Estimated by a model fitted to DFT

ilmenite-structured ZnTiO3 (10−14)/Sc (0001) interface by ML-r2SCAN+rVV10 (remark: this method failed a lab check: a work of adhesion's change between two substrates) → work of separation (WoS) 3.19 J m⁻²
K-ended cubic perovskite-structured KMgF3 (001)/Ag (001) interface by ML-r2SCAN+rVV10 (remark: this method failed a lab check: a work of adhesion's change between two substrates) → work of separation (WoS) 0.3 J m⁻²
I4/mmm Gd2BiO2(103) on P-3m1 Ag2F(10-10) by ML-r2SCAN+rVV10 → work of interfacial separation 1.85 J m⁻²
rock salt-structured HfN (001)/Pd (111) interface by ML-r2SCAN+rVV10 (remark: this method has passed no lab check, and failed one on pairs that react) → work of separation (WoS) 4.24 J m⁻²
cubic PtAl (111) grown on antifluorite Na2O (111) by ML-r2SCAN+rVV10 (remark: this method failed a lab check: work of separation) → work of interfacial separation 1.65 J m⁻²
bcc Nb (111) grown on tetragonal BaSe3 (100) by ML-r2SCAN+rVV10 (remark: this method failed a lab check: work of separation) → work of interfacial separation 3.79 J m⁻²
Pm-3m ErMg(111) on Pm-3m ThTe(111) by ML-r2SCAN+rVV10 → work of interfacial separation 2.45 J m⁻²
L12 VIr3 (100) grown on SiC (111)B [F-43m] by ML-r2SCAN+rVV10 (remark: this method failed a lab check: work of separation) → work of interfacial separation 4.89 J m⁻²
hexagonal Mg (10-11) grown on cubic MgPd (110) by ML-r2SCAN+rVV10 → work of interfacial separation 2.04 J m⁻²
I-4 ZnAl2Se4(100) on R-3m NaHoS2(10-14) by ML-r2SCAN+rVV10 → work of interfacial separation 0.22 J m⁻²
Fm-3m Rb2O(110) on Pm-3m BaSnO3(110) by ML-r2SCAN+rVV10 → work of interfacial separation 0.96 J m⁻²
Fm-3m PrH2(110) on C2/m TaAs2(10-1) by ML-r2SCAN+rVV10 → work of interfacial separation 1.46 J m⁻²
Pnma SrRuO3(100) on R-3 CaPdF6(01-12) by ML-r2SCAN+rVV10 (remark: this method failed a lab check: work of separation) → work of interfacial separation 2.97 J m⁻²
hexagonal SrPd5 (0001) grown on cubic SrF2 (111) by ML-r2SCAN+rVV10 (remark: this method failed a lab check: work of separation) → work of interfacial separation 0.55 J m⁻²
trigonal SiTe2 (01-11) grown on cubic BaF2 (111) by ML-r2SCAN+rVV10 (remark: this method failed a lab check: work of separation) → work of interfacial separation 0.21 J m⁻²
R-3c Ni3C(10-14) on P63/mmc Nb4AlC3(0001) by ML-r2SCAN+rVV10 → work of interfacial separation 4.69 J m⁻²
C2/m Pt3Si(110) on P6422 TaSi2(10-10) by ML-r2SCAN+rVV10 → work of interfacial separation 3.82 J m⁻²
TiSi2 (010) [Cmcm] grown on cubic ScB12 (110) by ML-r2SCAN+rVV10 → work of interfacial separation 3.92 J m⁻²
rutile IrO2 (101) grown on hexagonal MgB2 (0001) by ML-r2SCAN+rVV10 → work of interfacial separation 3.89 J m⁻²
P63/mmc Ti2GaN(0001) on Fd-3m LaPt2(110) by ML-r2SCAN+rVV10 → work of interfacial separation 4.04 J m⁻²
Cmcm VB(010) on Pm-3m MgPd(110) by ML-r2SCAN+rVV10 → work of interfacial separation 3.02 J m⁻²
orthorhombic TiSi (001) grown on tetragonal TiAl (001) by ML-r2SCAN+rVV10 → work of interfacial separation 3.81 J m⁻²
P6322 Ni3N(0001) on Pm-3m TiTc(111) by ML-r2SCAN+rVV10 → work of interfacial separation 5.18 J m⁻²
I4/mcm Ta2B(101) on P6/mmm LaZn5(0001) by ML-r2SCAN+rVV10 → work of interfacial separation 3.56 J m⁻²
Td-WTe2 (001) grown on cubic TiPtGe (110) by ML-r2SCAN+rVV10 (remark: this method failed a lab check: work of separation) → work of interfacial separation 0.92 J m⁻²
Fm-3m VN(100) on Pm-3m PdCu3(100) by ML-r2SCAN+rVV10 → work of interfacial separation 1.96 J m⁻²
Pm-3m YbIn(100) on Pm-3m RuAl(111) by ML-r2SCAN+rVV10 → work of interfacial separation 3.9 J m⁻²
FeB-structured TiSi (210)/Cu3Au (111) interface by ML-r2SCAN+rVV10 (remark: this method has passed no lab check, and failed one on pairs that react) → work of separation (WoS) 2.83 J m⁻²
Fd-3m LaRh2(110) on P4/mmm PdHg(101) by ML-r2SCAN+rVV10 → work of interfacial separation 2.47 J m⁻²
cubic TmAu (110) grown on orthorhombic Si2N2O (100) by ML-r2SCAN+rVV10 (remark: this method failed a lab check: work of separation) → work of interfacial separation 3.15 J m⁻²
rock-salt ErAs (100) grown on cubic BaTe (100) by ML-r2SCAN+rVV10 (remark: this method failed a lab check: work of separation) → work of interfacial separation 0.48 J m⁻²
P63/mmc ZrNi3(10-10) on P63/mmc MoS2(0001) by ML-r2SCAN+rVV10 (remark: this method failed a lab check: work of separation) → work of interfacial separation 1.67 J m⁻²